Surrogate-model predictions

* zircon-type HfSiO4, P_Hf-Sr_Hf complex: estimated HSE06 complex binding energy for (P_Hf–Sr_Hf)^+ from P_Hf^+ + Sr_Hf^0 (> 0 is attractive) 1.01 eV
* HfO2 in Pca21, Mn on Hf's site next to a vacancy of Hf: ML-HSE06 complex binding energy for (Mn_Hf–Vac_Hf)^6- from Mn_Hf^2- + Vac_Hf^4- (> 0 is attractive) -1.08 eV